Neural-network predictions for known or invented materials (not first-principles results):

ML-r2SCAN+rVV10 predicts that cubic TiN (100)/cubic ZnTe (110) (remark: this method failed a lab check) has an ideal work of separation (W_sep) of 0.51 J/m².

ML-DFT (r2SCAN) predicts that the (100) surface of PbBe3Ga8Sn4N16 (I-4m2) has an IP of 4.96 eV.